Estimated by a model fitted to DFT

## cubic Cu(110) grown on tetragonal NbPd3(101)
surrogate r2SCAN+rVV10 results
W_sep: 4.35 J/m2

## P42/mnm GeO2(100) on I4/mmm Sr2TiO4(001)
surrogate r2SCAN+rVV10 results
W_sep: 0.6 J/m2